- cubic Ta₆NiAu (space group Pm3̄, #200): ML-DFT-r2SCAN plasma frequency 3.2 eV
- MnFePd3 (space group C2/m): ML-DFT-r2SCAN plasma frequency 3.4 eV
- orthorhombic Y₆Zn₂Ga (space group Immm, #71): ML-DFT-r2SCAN plasma frequency 1.5 eV
- Yb2MgZr2Cu11 (space group P-6m2): ML-DFT-r2SCAN plasma frequency 3.1 eV
- SrCu6Al (space group Immm): ML-DFT-r2SCAN plasma frequency 5.3 eV
- monoclinic UInCo₅ (space group C2/m, #12): ML-DFT-r2SCAN plasma frequency 2.5 eV
- CrNi12Ge3 (space group P4/mmm): ML-DFT-r2SCAN plasma frequency 2.1 eV
- tetragonal La₅AsSe₄ (space group I4/mmm, #139): ML-r2SCAN+rVV10 plasma frequency 4.6 eV
- triclinic Ca₁₂FeSnPt₃Rh₄ (space group P1̄, #2): ML-DFT-r2SCAN plasma frequency 1.8 eV
- rhombohedral Ta₄Nb₂Ga₆Co₃N₆ (space group R3m, #160): ML-DFT-r2SCAN plasma frequency 2.6 eV
- orthorhombic CaVIn₄ (space group Cmcm, #63): ML-DFT-r2SCAN plasma frequency 2.9 eV
- rhombohedral TaNi₄Ga₃ (space group R3̄m, #166): ML-DFT-r2SCAN plasma frequency 3.9 eV
- Co4Ni2Ir3 (space group C2/m): ML-DFT-r2SCAN plasma frequency 4.4 eV
- hexagonal PdTe (space group P6₃/mmc, #194): an ML model of the bands' velocities (r2SCAN, with PBEsol's spin-orbit correction) plasma energy in r2SCAN 5.4 eV
- tetragonal MnCo₄ (space group I4/m, #87): ML-DFT-r2SCAN plasma frequency 6.0 eV
- CaCuSi3 (space group I4mm): ML-DFT-r2SCAN plasma frequency 5.6 eV
- tetragonal KGa₁₀Ni₂Au₃ (space group P4̄m2, #115): ML-DFT-r2SCAN plasma frequency 5.3 eV
- hexagonal Hf₂CBi (space group P6₃/mmc, #194): ML-DFT-r2SCAN plasma frequency 5.7 eV
- Ba3Ca3Y2Ti4P12 (space group C2/m): ML-DFT-r2SCAN plasma frequency 1.6 eV
- orthorhombic AuZrTe₂ (space group Amm2, #38): ML-DFT-r2SCAN plasma frequency 3.8 eV
- monoclinic Ba₇PtAg₄ (space group Cm, #8): ML-DFT-r2SCAN plasma frequency 1.9 eV
- tetragonal Ti₄Cu₃Au (space group P4mm, #99): ML-DFT-r2SCAN plasma frequency 3.5 eV
- hexagonal SiMgPd (space group P6̄2m, #189): ML-DFT-r2SCAN plasma frequency 5.1 eV
- LaAgInAl2 (space group Imm2): ML-DFT-r2SCAN plasma frequency 4.0 eV